Rough figures, taken from calculations and perturbed at random.

Approximate r2SCAN+rVV10 predicts the work of separation for Pt3Sn (111) bonded to polar orthorhombic hafnia-structured ZrO2 (110) (remark: this method failed a lab check: a work of adhesion's change between two substrates) to be 1.72 J/m².
For a Mo (110)/Co2MnAl (110) junction, the approximate r2SCAN+rVV10 work of separation is about 5.04 J/m².
The approximate r2SCAN+rVV10 data give the work of separation for CuPd (110) bonded to Hf-terminated SrHfO3 (101) (remark: this method failed a lab check: a work of adhesion's change between two substrates) as about 1.27 J/m².
Property: work of separation; system: a NbP (101)/Zr3Te (100) junction; approximate r2SCAN+rVV10 value: 3.5 J/m².
Question: For a BaBr2 (001)/trigonal SiO2 (10-10) junction, what is the work of separation in approximate r2SCAN+rVV10? Answer: 1.83 J/m².
This section concerns a BaSe (100)/GaAs (110) junction, whose work of separation in approximate r2SCAN+rVV10 is about 0.21 J/m².
